K₃YSc₂Se₆ in #12
functional: ML-r²SCAN+rVV10 shifted to the HSE06 gap
long-wavelength refractive index: 2.34

Na₄Au₂I₇Cl₇ in #139
functional: ML-r²SCAN+rVV10 shifted to the HSE06 gap
long-wavelength refractive index: 2.35

CsPInF6 in R3
functional: ML-r²SCAN shifted to the HSE06 gap
long-wavelength refractive index: 1.582

Co₃VSb₂(AsO₄)₆ in #146
functional: ML-r²SCAN+U shifted to the HSE06 gap
long-wavelength refractive index: 1.94

C10H12F2O2Te in P21
functional: ML-r²SCAN+rVV10 shifted to the HSE06 gap
long-wavelength refractive index: 1.75

Ba₅Sm₈Mn₄O₂₁ in #87
functional: ML-r²SCAN+U shifted to the HSE06 gap
long-wavelength refractive index: 2.02

Sr4Cr2WMoO12 in R-3m
functional: ML-r²SCAN+U shifted to the HSE06 gap
long-wavelength refractive index: 2.40

Cs₄K₂NaI₅Cl₂ in #10
functional: ML-r²SCAN+rVV10 shifted to the HSE06 gap
long-wavelength refractive index: 1.69

Ca3Mg4Te4P2Pd3 in P63/mmc
functional: ML-r²SCAN shifted to the HSE06 gap
long-wavelength refractive index: 3.11

Nb₂O₅ in #10
functional: ML-r²SCAN shifted to the HSE06 gap
long-wavelength refractive index: 2.19

Sn2(BO4)(PO4) in P21/c
functional: ML-r²SCAN shifted to the HSE06 gap
long-wavelength refractive index: 1.76

GeH₈C₂N₁₀Cl₄ in #9
functional: ML-r²SCAN+rVV10 shifted to the HSE06 gap
long-wavelength refractive index: 1.73

CaLaCuO₄ in #176
functional: ML-r²SCAN+U shifted to the HSE06 gap
long-wavelength refractive index: 2.37

Li2BaS2 in P-3m1
functional: ML-r²SCAN shifted to the HSE06 gap
long-wavelength refractive index: 2.04

Cs₂La₂Ti₆I₂O₂₃ in #33
functional: ML-r²SCAN shifted to the HSE06 gap
long-wavelength refractive index: 2.00

Cu₂HfI₆ in #2
functional: ML-r²SCAN+rVV10 shifted to the HSE06 gap
long-wavelength refractive index: 2.37

AgSbSe₂ in #9
functional: ML-r²SCAN shifted to the HSE06 gap
long-wavelength refractive index: 3.67

RbK2MgF5 in Immm
functional: ML-r²SCAN shifted to the HSE06 gap
long-wavelength refractive index: 1.397

Na2PrAcF8 in I-4m2
functional: ML-r²SCAN shifted to the HSE06 gap
long-wavelength refractive index: 1.480

ScOBr in R-3m
functional: ML-r²SCAN+rVV10 shifted to the HSE06 gap
long-wavelength refractive index: 2.02

Ca4Tc3O10 in I4/mmm
functional: ML-r²SCAN shifted to the HSE06 gap
long-wavelength refractive index: 2.37

Hg₃ZrS₂F₆ in #164
functional: ML-r²SCAN shifted to the HSE06 gap
long-wavelength refractive index: 1.93

RbCdCuF₅ in #74
functional: ML-r²SCAN shifted to the HSE06 gap
long-wavelength refractive index: 1.471

NiSiSe₃ in #2
functional: ML-r²SCAN+rVV10 shifted to the HSE06 gap
long-wavelength refractive index: 2.68